ML-r2SCAN with HSE06 band edges predicts that Cu on Ga's site in Sr3Ga3SbSi2O14 [P321] (in the growth that favours it most) (remark: further charges may be stable) has a formation energy with Fermi level in mid gap of 0.66 eV.